Machine-learning estimates, not calculations

We ran ML-DFT-HSE06 on Nb on Hf's site next to P on Hf's site in monoclinic HfO2 (P21/c) (remark: shallow levels aren't counted) and found that its (2-/4-) defect level above the top of the valence band is 5.2 eV.

When the F_O-O_i complex in bixbyite In2O3 (Ia-3, cubic) is calculated with ML-estimated DFT-HSE06, the E_bind (positive if bound) for F_O (q = +1) + O_i (q = 0) -> (F_O–O_i) (q = +1) is 0.21 eV.